According to ML-HSE06 with spin-orbit coupling, RbGaBiTe3 (P-1, no. 2) has an estimated band gap of 1.11 eV.

At the ML-HSE06 + spin-orbit coupling level, GaSb0.625As0.375/Ga0.1875In0.8125As, coherently strained to (110)-oriented GaSb (remark: this method failed a lab check) shows a hole barrier from the first layer into the second of 0.44 eV.

At the ML-r2SCAN+rVV10 level, MgSn2Se4 (C2) shows a bulk modulus of 25.3 GPa.

At the ML-r2SCAN meta-GGA level, a-Al2O3 with a crystalline Hf3Nb metal gate (remark: a learned potential made the glass) shows a unrelaxed work of separation of 4.08 J/m².

At the ML-r2SCAN meta-GGA level, a-ZrO2 with a CoIr metal gate, with 2 interfacial O atoms per nm² (remark: a learned potential made the glass; this method failed a lab check) shows an effective work function of 4.89 eV.

According to ML-r2SCAN meta-GGA, TaN on CdZnTe2(001) has an interface energy of -0.48 J/m².

At the ML-r2SCAN meta-GGA level, a (011) slab of Ga2O3 (Pnnm, no. 58) shows an ionization potential of 7.76 eV.

According to ML-HSE06 + spin-orbit coupling, Al0.25In0.75As/Zn0.9375Mg0.0625S0.75Te0.25, coherently strained to (001)-oriented InAs0.5P0.5 (remark: this method failed a lab check) has an electron barrier from the first layer into the second of 0.41 eV.

At the ML-HSE06 hybrid DFT level, a-Al–Si–La–O (14.9 at.% Al, 13.4 at.% Si, 9 at.% La and 62.7 at.% O) (remark: a learned potential made the glass) shows an estimated gap with tail states of 5.59 eV.

At the ML-r2SCAN+rVV10 level, the (100) surface of BaPbS2 (C2/c) shows an ionization potential of 4.52 eV.

At the ML-r2SCAN meta-GGA level, the (100) surface of Li2InTlO4 (P21) (from the bulk band edges) shows an ionization potential of 6.19 eV.

At the ML-r2SCAN+rVV10 with HSE06 band edges level, a Ta3N5(110)/Bi2In4S9(101) junction, lattice match 2 shows a valence offset (film less substrate) of 0.02 eV.

At the ML-r2SCAN+rVV10 level, C2H10AlN (P2_1/c, no. 14) shows a mean lattice thermal conductivity with one isotope of each element at 300 K by the Boltzmann equation in r2SCAN of 1.60 W/(m K).

According to ML-r2SCAN meta-GGA, a-Al2O3 with a crystalline AgCu metal gate, with 2 interfacial O atoms per nm² (remark: a learned potential made the glass) has a unrelaxed work of separation of 1.69 J/m².

At the ML-r2SCAN meta-GGA level, a neutral O vacancy in Ba4IrO6 (R-3c) (O-rich) shows a formation energy of 4.03 eV.

According to ML-HSE06 hybrid DFT, Br on S's site in BS2 (P21/c) (remark: further charges may be stable) has a transition level above valence band (+1/0) of 1.10 eV.

According to ML-r2SCAN+rVV10, Na2CdGeO2S2 (Fmm2) has a formation energy of -1.38 eV/atom.

At the ML-r2SCAN meta-GGA level, the F–O antisite pair in Am(SO3)F (P2_1/m, no. 11) (charge: 0) shows an energy to exchange two nearby atoms of 1.84 eV.

At the ML-r2SCAN with HSE06's shift level, a-ZrSiAsTe (atomic ratio Zr:Si:As:Te = 19:9:59:13) (remark: a learned potential made the glass; this method failed a lab check) shows an estimated Tauc gap of 1.32 eV.

According to ML-r2SCAN+rVV10 with HSE06 band edges, BaZnOS(010) covered by Ru5Si3(010) (remark: this method failed a lab check) has an electron barrier of 0.82 eV.

According to ML-r2SCAN+rVV10, amorphous Ge7Se72Te21 (remark: a learned potential made the glass) has a density of 4.61 g/cm³.

According to ML-r2SCAN+U, Mn7CrSi16O40 (P1, no. 1) has a formation energy of -2.82 eV/atom.

At the ML-r2SCAN meta-GGA level, the (20-1) surface of La5Zn (C2/m) shows a work function of 2.95 eV.

At the ML-r2SCAN meta-GGA level, CeSi2 (Fd-3m, no. 227) shows a bulk modulus of 83 GPa.